ML-r²SCAN+U and HSE06 gives RbAsP2O7 (C2) an electronic permittivity of 2.61.
ML-hybrid DFT (HSE06) gives Ag6IBrF4 (P-1) an electronic permittivity of 4.35.
ML-hybrid DFT (HSE06) predicts that MgInAlSe4 (I-4) has an electronic permittivity of 5.35.
ML-r²SCAN and r²SCAN+rVV10 gives BaLuAgSe2S (Cmcm) an electronic permittivity of 6.50.
ML-r²SCAN and HSE06 gives Al(SO4)Cl (P3m1) an electronic permittivity of 2.42.
ML-DFT (r2SCAN) predicts that Zn5Se4S (I-4) has an electronic permittivity by r2SCAN of 6.19.
ML-hybrid DFT (HSE06) predicts that beta-barium borate has an electronic permittivity of 2.55.
ML-hybrid DFT (HSE06) gives C7H7NO2 (Pca21) an electronic permittivity of 2.79.
ML-hybrid DFT (HSE06) predicts that BPON2 (Cc) has an electronic permittivity of 3.64.
ML-DFT (r2SCAN) gives NaBaAsS3 (P-3) an electronic permittivity by r2SCAN of 4.59.
ML-hybrid DFT (HSE06) predicts that La3GaO6 (Cmc21) has an electronic permittivity of 3.78.
ML-DFT (r2SCAN) predicts that CTeF5 (Imm2) has an electronic permittivity of 2.45.
ML-DFT (r2SCAN) predicts that In24Al7AsN32 (P1) has an electronic permittivity by r2SCAN of 6.89.
ML-HSE06, on the structure from r²SCAN predicts that Si35C37 (P-4m2) has an electronic permittivity in HSE06 of 6.37.
ML-hybrid DFT (HSE06) predicts that ZnIn2S4 (ZIS) (I-4) has an electronic permittivity of 5.33.
ML-hybrid DFT (HSE06) gives Y4Lu8O15 (P21/c) an electronic permittivity of 5.46.
ML-DFT (r2SCAN) predicts that NaGe2Br5 (Imm2) has an electronic permittivity by r2SCAN of 5.21.
ML-DFT (r2SCAN) predicts that Ba3SmRhO6 (R-3c) has an electronic permittivity of 4.72.
ML-r²SCAN+U and HSE06 gives Mn2O(TiO3) (P21/c) an electronic permittivity of 4.79.
ML-DFT (r2SCAN) gives MgAl2Ge2Te3Se3 (P1) an electronic permittivity by r2SCAN of 8.3.
ML-DFT (r2SCAN) gives Sr2LuSbO6 (R-3) an electronic permittivity of 3.73.
ML-HSEsol gives K21Ca2In2P11 (R3) an electronic permittivity of 5.16.
ML-DFT (r2SCAN) gives MnBe4ZnCu2Se8 (Cm) an electronic permittivity by r2SCAN of 7.10.
ML-hybrid DFT (HSE06) predicts that BaP2O6 (barium metaphosphate) (P222) has an electronic permittivity of 2.50.